## tetragonal AlInP2 (100) [zincblende (110)]/monoclinic TaON (100) heterostructure
ML-r²SCAN+rVV10 with HSE06 band edges results
VBM of AlInP2 relative to TaON: 1.8 eV

## sillenite-type Bi12GeO20 (110)/cubic GaAs (110) heterostructure
ML-r²SCAN+rVV10 with HSE06 band edges results
VBM of Bi12GeO20 relative to GaAs: -1.9 eV

## hexagonal CdS (11-20)/rhombohedral BaNiF6 (11-20) heterostructure
ML-r²SCAN+rVV10 with HSE06 band edges results
VBM of CdS relative to BaNiF6: 3.1 eV

## cubic Cu3NbS4 (100)/tetragonal Ba2ZrO4 (001) heterostructure, fit 2
ML-r²SCAN+rVV10 with HSE06 band edges results
VBM of Cu3NbS4 relative to Ba2ZrO4: 0.2 eV

## t-ZrO2 (101)/cubic Rb2S (111) heterostructure
ML-r²SCAN+rVV10 with HSE06 band edges results
VBM of ZrO2 relative to Rb2S: -3.7 eV

## cubic BaSnO3 (110)/cubic InP (100) heterostructure
ML-r²SCAN+rVV10 with HSE06 band edges results
VBM of BaSnO3 relative to InP: -2.4 eV

## trigonal BaMg2Bi2 (0001)/chalcopyrite CuAlTe2 (110) heterostructure
ML-r²SCAN+rVV10 with HSE06 band edges results
VBM of BaMg2Bi2 relative to CuAlTe2: 0.7 eV

## orthorhombic Sr2Nb2O7 (010)/cubic Ca3BiN (100) heterostructure
ML-r²SCAN+rVV10 with HSE06 band edges results
VBM of Sr2Nb2O7 relative to Ca3BiN: -4.4 eV

## rhombohedral NaHoS2 (0001)/rhombohedral GeTe (11-20) heterostructure, fit 2
ML-r²SCAN+rVV10 with HSE06 band edges results
remark: 4f levels left out
VBM of NaHoS2 relative to GeTe: 0.1 eV

## cubic Ge (110)/cubic Ar (100) heterostructure
ML-r²SCAN+rVV10 with HSE06 band edges results
VBM of Ge relative to Ar: 6.2 eV

## Immm Na2PtO2(011) on Pnma BaSi2O5(100)
ML-r²SCAN+rVV10 with HSE06 band edges results
VBM of Na2PtO2 relative to BaSi2O5: 3.6 eV

## cubic BeS (100)/trigonal Si3N4 (10-10) heterostructure, fit 2
ML-r²SCAN+rVV10 with HSE06 band edges results
VBM of BeS relative to Si3N4: 0.4 eV

## tetragonal Pr2O2Te (103)/monoclinic Nb2O5 (100) heterostructure
ML-r²SCAN+rVV10 with HSE06 band edges results
remark: 4f levels left out
VBM of Pr2O2Te relative to Nb2O5: 3.3 eV

## orthorhombic GeAsSe (001)/ZnP2 (110) [I4122] heterostructure
ML-r²SCAN+rVV10 with HSE06 band edges results
VBM of GeAsSe relative to ZnP2: -1.2 eV

## Immm LiC(011) on Fm-3m LiCl(100)
ML-r²SCAN+rVV10 with HSE06 band edges results
VBM of LiC relative to LiCl: 1.1 eV

## I4/mmm Ba2HfS4(110) on R3m InSe(0001)
ML-r²SCAN+rVV10 with HSE06 band edges results
VBM of Ba2HfS4 relative to InSe: -0.5 eV